Formula & Space group & Functional & Shear modulus [GPa] \\
\hline
BeV6Ga6BRh4 & P-62m & ML-DFT (r2SCAN) & 89 \\
MoN18Ti12 & I-4m2 & ML-DFT (r2SCAN) & 117 \\
Nb7Ru & I4/mmm & ML-DFT (r2SCAN) & 56 \\
Be8Dy3LaZn8 & Pca2_1 & ML-DFT (r2SCAN) & 65 \\